Crystal & Space group & Method & Spin polarisation of current [%] \\
\hline
Gd2Co7-type La$_2$Ni$_7$ & - & ML-r2SCAN & 5 \\
TiCo$_7$Ni$_{10}$Pt$_3$ & P2, no. 3 & ML-r2SCAN & 59 \\